Compound  Symmetry  System  Method  Remark  (-/0) charge transition level above the VBM [eV]
rhombohedral BaSb2B2O7  R32, #155  Be_B defect  ML-r2SCAN with HSE06 band edges  further charges may be stable  0.70
tetragonal Ba2MgGe2O7  P-421m, #113  As_Ge defect  ML-HSE06  further charges may be stable  4.06